Values estimated by a neural network for materials that may not exist.

When orthorhombic Bi2GeO2S3 (space group Pnma, No. 62) is calculated with ML-r2SCAN, the universal elastic anisotropy index is 0.70. We ran ML-r2SCAN on Ta9Al3In16Ag3Bi (space group P4/mmm) and found that its universal elastic anisotropy index is 0.232. When Ti4PSnN2 (space group P-6m2) is calculated with ML-r2SCAN, the universal elastic anisotropy index is 0.150. We ran ML-r2SCAN on monoclinic Zr4Sc6Te2C2Se3 (space group P2/m, No. 10) and found that its universal elastic anisotropy index is 0.29. We ran ML-r2SCAN on RbYV2O7 (space group P21/c) and found that its universal elastic anisotropy index is 1.33. When monoclinic La2NbAg (space group P2/c, No. 13) is calculated with ML-r2SCAN, the universal elastic anisotropy index is 1.19. We ran ML-r2SCAN on Cu2Mg(NbO4)2 (space group P1) and found that its universal elastic anisotropy index is 0.82. We ran ML-r2SCAN on tetragonal ZrV4Pu5 (space group P4/mmm, No. 123) and found that its universal elastic anisotropy index is 0.32. We ran ML-r2SCAN on cubic VGa10 (space group Fd-3m, No. 227) and found that its universal elastic anisotropy index is 0.204. We ran ML-r2SCAN on orthorhombic CuZrTiS4 (space group Imma, No. 74) and found that its universal elastic anisotropy index is 0.212. When LaCu2O4 (space group I41/a) is calculated with ML-r2SCAN, the universal elastic anisotropy index is 0.79. We ran ML-r2SCAN+rVV10 on rhombohedral Ge2Bi3 (space group R-3c, No. 167) and found that its universal elastic anisotropy index is 2.08.